Q: What does ML-r2SCAN give for the (310) tetragonal HgGa2GeP4 surface (I-42m)?
A: The ionization potential is 5.46 eV.

Task: estimate the ML-r2SCAN result for the (20-21) hexagonal Na3Be2ZnP3 surface (P-62m).
Answer: ionization potential 3.84 eV

Q: What does ML-r2SCAN give for the (010) triclinic Bi2ZrO5 surface (P1)?
A: The ionization potential is 5.45 eV.

Task: estimate the ML-r2SCAN result for the (101) orthorhombic KMgAlSe3 surface (Imm2).
Answer: ionization potential 5.00 eV

Q: What does ML-r2SCAN give for the (110) tetragonal Sb12GeO20 surface (I-4)?
A: The ionization potential is 5.67 eV.

Task: estimate the ML-r2SCAN result for the (010) monoclinic Ca8Bi4O17 surface (Cm).
Answer: ionization potential 4.82 eV

Task: estimate the ML-r2SCAN+rVV10 result for the (210) orthorhombic RbKSi6As6 surface (Pmc2_1).
Answer: ionization potential 4.31 eV

Task: estimate the ML-r2SCAN result for the (-211) triclinic SiGeSe2O2 surface (P-1).
Answer: ionization potential 6.34 eV

Task: estimate the ML-r2SCAN+rVV10 result for the (010) triclinic BiHfO3F surface (P-1).
Answer: ionization potential 6.45 eV

Q: What does ML-r2SCAN+rVV10 give for the (001) surface of CsAgCrS4 (P4/n)?
A: The ionization potential is 4.52 eV.

Task: estimate the ML-r2SCAN result for the (30-32) hexagonal ZrOS surface (P-62m).
Answer: ionization potential 6.26 eV

Task: estimate the ML-r2SCAN result for the (001) tetragonal CdBi2Se2F4 surface (I4/mmm).
Answer: ionization potential 6.21 eV

Task: estimate the ML-r2SCAN result for the (111) cubic Sr16HfGe15O48 surface (Fm-3m).
Answer: ionization potential 5.27 eV

Q: What does ML-r2SCAN give for the (100) cubic CsAcTe2 surface (Fd-3m)?
A: The ionization potential is 4.46 eV.

Q: What does ML-r2SCAN+rVV10 give for the (0001) rhombohedral Na4CdP2 surface (R-3m)?
A: The ionization potential is 3.29 eV.

Task: estimate the ML-r2SCAN+rVV10 result for the (110) tetragonal AgGaSe2 surface (I-42d).
Answer: ionization potential 5.92 eV